Rough figures, taken from calculations and perturbed at random

formula & system & theory & remark & transition level below conduction band (+3/+1) [eV] \\
\hline
monoclinic ZrO2 & interstitial H atom as a nearest neighbour of a vacancy left by a missing O atom & approximate HSE06 & the atom fills the vacancy & 3.17 \\